Q: What does an ML model of a dielectric-dependent hybrid+SOC give for the La0.5Bi0.5ScO3/BaTiO3 heterojunction, strained to BaSn0.5Ti0.5O3 (001) (remark: this method failed a lab check)?
A: The hole barrier from the first layer into the second is 0.6 eV.

Task: estimate the ML-r2SCAN with HSE06 band edges result for YZn12 in contact with AlGaAs2(001) (remark: this method failed a lab check).
Answer: electron barrier 0.8 eV

Q: What does an ML model of a dielectric-dependent hybrid+SOC give for the β-Al0.5In0.25Ga1.25O3/β-Al0.75In0.25GaO3 heterojunction, strained to β-Al1.5Ga0.5O3 (−201) (remark: this method failed a lab check)?
A: The electron barrier from the first layer into the second is 0.3 eV.

Q: What does ML-r2SCAN meta-GGA give for a dilute Mo impurity in fcc Cu?
A: The heat of solution from its element is 2.0 eV.

Task: estimate the ML-r2SCAN meta-GGA result for crystalline TaVN2 on amorphous ZrO2 (remark: a learned potential made the glass; this method failed a lab check).
Answer: effective work function 3.7 eV

Q: What does ML-r2SCAN meta-GGA give for the (10-13) surface of Mg3Zn [P63/mmc]?
A: The surface energy is 0.8 J/m2.

Q: What does ML-DD-RSH-CAM give for a V(O) center in TlBaB3O6 [R3] (remark: further charges may be stable)?
A: The transition level above valence band (+1/0) is 3.9 eV.

Q: What does ML-r2SCAN+rVV10 give for the (101) facet of IrRh48W23 [Pm]?
A: The surface energy is 3.2 J/m2.

Task: estimate the ML-r2SCAN meta-GGA result for Mn3Nb2Ge [R-3m].
Answer: shear modulus 107 GPa

Q: What does ML-r2SCAN meta-GGA give for Sr7CrSn8F48 [I4/mmm]?
A: The bulk modulus is 47 GPa.

Task: estimate the ML-DD-RSH-CAM result for a N(Se) center in Pd3Rb2Se4 [Fddd] (remark: further charges may be stable).
Answer: transition level above valence band (+1/0) 0.2 eV

Q: What does ML-HSE06+SOC give for the Al0.4375Ga0.5625As0.4375Sb0.5625/In0.6875Al0.3125As heterojunction, strained to InP (001) (remark: this method failed a lab check)?
A: The hole barrier from the first layer into the second is 0.4 eV.

Q: What does ML-r2SCAN+rVV10 give for SnInSbSe [R3m]?
A: The plasma frequency is 0.7 eV.

Q: What does ML-r2SCAN+rVV10 give for monolayer α-In2Se3 (octahedral In down) contacted by Mo(100)?
A: The unrelaxed work of separation is 5.4 J/m².

Task: estimate the ML-r2SCAN+rVV10 with HSE06 band edges result for the tetragonal Cu2S(102)/trigonal BaSb2O6(11-20) interface.
Answer: valence offset (film less substrate) 2.9 eV

Q: What does ML-r2SCAN meta-GGA give for ScGaTe3 [Pnma]?
A: The energy of formation is -0.9 eV/atom.

Task: estimate the ML-r2SCAN meta-GGA result for RuCoV4 [P4/mmm].
Answer: plasma frequency 4.0 eV

Q: What does ML-DD-RSH-CAM give for an Al(i) center in InAl3Sr12Sb12 [Cmce] (remark: further charges may be stable)?
A: The transition level above valence band (+1/0) is 1.0 eV.

Task: estimate the ML-r2SCAN meta-GGA result for TiUNa2N4 [P6322].
Answer: mean electron mass 4 m_e

Task: estimate the ML-r2SCAN+U result for MnUF6·3H2O [C2/c].
Answer: shear modulus 21 GPa

Task: estimate the ML-r2SCAN+U result for Fe2CoCaSr2F14 [C2/m].
Answer: estimated band gap 2.4 eV

Q: What does ML-r2SCAN with HSE06 band edges give for Ba in contact with ZnO(000-1) (remark: this method failed a lab check)?
A: The electron barrier is 0.1 eV.

Task: estimate the ML-r2SCAN with HSE06 band edges result for RhSn2 in contact with Si(110) (remark: this method failed a lab check).
Answer: electron barrier 0.6 eV

Q: What does ML-r2SCAN+rVV10 give for the (10-1) surface of Ba5ZnO6 [C2/m]?
A: The surface energy is 0.5 J/m2.

Task: estimate the ML-r2SCAN with HSE06 band edges result for Pd in contact with diamond(100) (remark: this method failed a lab check).
Answer: electron barrier 4.2 eV

Q: What does ML-r2SCAN+rVV10 with HSE06 band edges give for monolayer PtTe2 contacted by ZrSiSe (remark: this method failed a lab check)?
A: The electron barrier is 0.9 eV.

Task: estimate the ML-r2SCAN meta-GGA result for the (041) facet of AcRb2F5 [Cmcm].
Answer: ionization energy 6.8 eV

Q: What does ML-r2SCAN+rVV10 with HSE06 band edges give for monolayer MoSSe (S side down) contacted by Au(111) (remark: this method failed a lab check)?
A: The electron barrier is 0.4 eV.

Q: What does ML-HSE06 hybrid DFT give for a Ni(As) center in AlAs [F-43m] (remark: further charges may be stable)?
A: The transition level above valence band (+1/0) is 0.3 eV.

Q: What does ML-r2SCAN meta-GGA give for MgRbAsO4 [R-3]?
A: The electronic permittivity by r2SCAN is 2.6.

Q: What does ML-r2SCAN with HSE06's shift give for amorphous Sb45As10Se42S3 (remark: a learned potential made the glass; this method failed a lab check)?
A: The estimated Tauc gap is 0.9 eV.

Q: What does ML-r2SCAN meta-GGA give for PdAl3BeLuSr3O12 [R-3c] (T/K = 300)?
A: The isotopically pure lattice thermal conductivity is 2.9 W/(m K).